Estimated by a model fitted to DFT

estimated r²SCAN+rVV10 run on PtAs2(100)/SrSnO3(010) interface finished: W_sep = 1.48 J m⁻²
estimated r²SCAN+rVV10 run on CoGa(110)/Na2HgO2(110) interface (remark: this method failed a lab check: work of separation) finished: W_sep = 0.93 J m⁻²
estimated r²SCAN+rVV10 run on Sr3SiO(001)/SrTiO3(110) interface finished: W_sep = 1.06 J m⁻²
estimated r²SCAN+rVV10 run on Fdd2 Au2O3(010) on Pmc21 ScAlN2(100) [wurtzite (11-20)] finished: W_sep = 3.01 J m⁻²
estimated r²SCAN+rVV10 run on Pm-3m MgPd(111) on P21/m PbTi3O7(100) (remark: this method failed a lab check: work of separation) finished: W_sep = 1.52 J m⁻²
estimated r²SCAN+rVV10 run on Ar(111)/MgSe2(110) interface finished: W_sep = 0.14 J m⁻²
estimated r²SCAN+rVV10 run on Fe3Al(100)/ThGe(100) interface finished: W_sep = 2.81 J m⁻²
estimated r²SCAN+rVV10 run on FeB(110)/InP(100) interface (remark: this method failed a lab check: work of separation) finished: W_sep = 1.85 J m⁻²
estimated r²SCAN+rVV10 run on Pd(100)/LaScO3(100) interface (remark: this method failed a lab check: work of separation) finished: W_sep = 1.56 J m⁻²
estimated r²SCAN+rVV10 run on NbIr(110)/HfB2(0001) interface finished: W_sep = 5.75 J m⁻²
estimated r²SCAN+rVV10 run on Mo3Te4(11-20)/PtSb(10-10) interface finished: W_sep = 0.66 J m⁻²
estimated r²SCAN+rVV10 run on TiAl(101)/rutile-type IrO2(110) (remark: this method has passed no lab check, and failed one on pairs that react) finished: W_sep = 4.64 J m⁻²
estimated r²SCAN+rVV10 run on I-42d ZnSnSb2(110) on F-43m ThNiSn(110) finished: W_sep = 1.86 J m⁻²
estimated r²SCAN+rVV10 run on Pm-3m YbPd(110) on P4/mmm CoPt(101) finished: W_sep = 2.84 J m⁻²
estimated r²SCAN+rVV10 run on Tl(10-10)/TaSb2(001) interface finished: W_sep = 1.51 J m⁻²
estimated r²SCAN+rVV10 run on Zr(10-11)/Tm(10-10) interface finished: W_sep = 2.75 J m⁻²